Please note that all values here are machine-learned estimates of the indicated method's results, not actual calculations or measurements. Some random noise has been added.

ML-estimated r²SCAN predicts the segregation energy (minimum dopant energy over interface sites minus its energy within the semiconductor) for a single iron interstitial where MoAl5 (relaxed from COD 1522874) meets Si(111) (remark: an idealized interface) to be -3.08 eV.
Modelling the FeB4 (relaxed from COD 1512396)/SiGe(100) interface with the Nb_i defect (remark: an idealized interface) with ML-estimated r²SCAN, one finds that the segregation energy (minimum dopant energy over interface sites minus its energy within the semiconductor) is -3.48 eV.
According to ML-estimated r²SCAN, the interface segregation energy (referenced to the dopant inside the semiconductor, negative if the best interface site attracts it) for magnesium on the Si sublattice located at the SiGe(110)/PtSi boundary (remark: an idealized interface) equals about -2.0 eV.
For the silver interstitial at the buried interface of Ti-covered Ge(110) (remark: an idealized interface), the ML-estimated r²SCAN bulk-to-interface transfer energy (dopant energy at the best interface site minus that in the semiconductor) is -2.6 eV.
When one silver atom in an interstitial position at an interface site in the PtGe/Si(111) stack (remark: an idealized interface) is treated with ML-estimated r²SCAN, the best-site segregation energy (interface minus semiconductor interior) is -1.55 eV.
For the minimum segregation energy (interface minus semiconductor interior, at the most favourable site) for a single gold interstitial at the buried interface of V (bcc)-covered Si(110) (remark: an idealized interface), the ML-estimated r²SCAN value is -2.2 eV.
The ML-estimated r²SCAN data give the dopant segregation energy (best interface site relative to the semiconductor interior, negative if the interface is preferred) for an extra vanadium atom between lattice sites at the interface of Yb3Ge5 on Ge(111) (remark: an idealized interface) as -1.1 eV.
In ML-estimated r²SCAN, the solute segregation energy (energy with the dopant at its preferred interface site less that with it in the semiconductor) associated with an interstitial nitrogen atom where In meets Si(110) (remark: an idealized interface) is -1.75 eV.
The segregation energy (final minus initial energy as the dopant leaves the semiconductor interior for the best interface site) that ML-estimated r²SCAN assigns to the CoSi/Ge(100) interface with one zinc atom in place of a host Ge atom (remark: an idealized interface) is -0.98 eV.
If ML-estimated r²SCAN is used for substitutional aluminum on the Si site at the interface between Rh and Si(111) (remark: an idealized interface), the resulting segregation energy (dopant energy at the best interface site minus that inside the semiconductor) is -1.6 eV.
The ML-estimated r²SCAN segregation energy per atom (most stable interface position minus a position inside the semiconductor) for one sodium atom in an interstitial position at the interface of Ge(100) with an overlayer of Zr2Si (relaxed from COD 2310931) (remark: an idealized interface) is about -1.4 eV.
Applied to the HfGe2 (C49)/Si(110) heterointerface hosting magnesium occupying one Si site (remark: an idealized interface), ML-estimated r²SCAN gives the interfacial segregation energy (energy at the preferred interface site, taking the semiconductor interior as zero) as -2.4 eV.
As for one silver atom in an interstitial position sitting between the LaSi2 (ThSi2 type) film and the SiGe(100) surface (remark: an idealized interface), the interface segregation energy (lowest-energy interface site minus semiconductor bulk site) with ML-estimated r²SCAN comes out at -2.4 eV.
If you need the interfacial segregation energy for the TiO2/Ge(100) interface with palladium at an interstitial site (remark: an idealized interface; a learned potential made the glass), ML-estimated r²SCAN gives about -0.9 eV.
In the case of a single palladium interstitial at the junction of Sn and Si(100) (remark: an idealized interface), the energy of segregation (dopant at the optimal interface site minus dopant in the semiconductor) from ML-estimated r²SCAN is -1.7 eV.
